1. Co2CuInMnSi [P4/nmm, tetragonal]: ML-r2SCAN meta-GGA mean interband ε2 from 800 to 2500 nm 27.5
2. AlAs2Ru8 [Immm, orthorhombic]: ML-r2SCAN meta-GGA mean interband ε2 from 800 to 2500 nm 58.6